Estimated by a model fitted to DFT

monoclinic HfO2 (space group P21/c), nearest-neighbour pair of one F atom in place of a host O atom and Na occupying one Hf site by ML-HSE06 -> binding energy (positive if they attract) (F_O(+1) + Na_Hf(0) → F_O–Na_Hf(+1)) 0.71 eV
4H-SiC, Sc on Si's site next to Ti on C's site by estimated HSE06 -> stabilization energy of the pair in Sc_Si(-1) + Ti_C(+1) → Sc_Si–Ti_C(0) 1.1 eV